At the ML-HSE level, AgIn31P31I in R3m, No. 160 shows a predicted E_g of 1.1 eV.